Machine-learning estimates, not calculations

According to estimated r²SCAN+rVV10, Fd-3m ZrMo2(100) on Fm-3m ZrB12(110) has a W_sep of 4.98 J m⁻².
According to estimated r²SCAN+rVV10, NaI(110) grown on LiBr(100) has a W_sep of 0.23 J m⁻².
According to estimated r²SCAN+rVV10, P63/mmc Be(0001) on P63/mcm Sc5Si3(0001) has a W_sep of 2.47 J m⁻².
According to estimated r²SCAN+rVV10, cubic LaAlO3(110) grown on CaPtO3(110) has a W_sep of 3.85 J m⁻².
According to estimated r²SCAN+rVV10, tetragonal YSi2(001) grown on AgCu2PS4(010) (remark: this method failed a lab check: work of separation) has a W_sep of 0.78 J m⁻².
At the estimated r²SCAN+rVV10 level, Fd-3m YRh2(100) on Cmcm ZrSi(010) shows a W_sep of 3.87 J m⁻².
According to estimated r²SCAN+rVV10, the interface between Mg(0001) and delafossite-structured PtCoO2(11−20) (remark: this method has passed no lab check, and failed one on pairs that react) has a W_sep of 2.76 J m⁻².
According to estimated r²SCAN+rVV10, In(101) grown on SnSe(010) [Cmcm] (remark: this method failed a lab check: work of separation) has a W_sep of 0.58 J m⁻².
According to estimated r²SCAN+rVV10, Nb5Te4(100) grown on NiSi2(111) has a W_sep of 0.55 J m⁻².
According to estimated r²SCAN+rVV10, CuAl2(101) grown on Fe(110) has a W_sep of 3.73 J m⁻².
According to estimated r²SCAN+rVV10, Bi4Si3O12(110) grown on ferroelectric orthorhombic HfO2(110) has a W_sep of 1.75 J m⁻².
According to estimated r²SCAN+rVV10, Pt3Ge2(100) grown on Ti4O5(101) has a W_sep of 3.91 J m⁻².